Machine-learning estimates, not calculations

ML-r2SCAN+rVV10 run on ZrGe(110) (Pnma)/Ti2AlC(0001) (P6_3/mmc) finished: work of separation = 3.27 J/m²